Predictions of a model fitted to DFT for known or invented materials (not first-principles results).

We ran ML-r2SCAN+rVV10 on RbZnSbF in P4/nmm and found that its E_coh with spin-orbit coupling is 3.0 eV per atom.
When Y6BiAs2Se3 in C2/m is calculated with ML-r2SCAN+rVV10, the E_coh with spin-orbit coupling is 5.3 eV per atom.
We ran ML-DFT (r2SCAN) on Ga6Al4O12Te3 in Fd-3m and found that its E_coh with spin-orbit coupling is 5.0 eV per atom.
When FeMo₂Ti in F-43m, no. 216 is calculated with ML-DFT (r2SCAN), the E_coh with spin-orbit coupling is 5.1 eV per atom.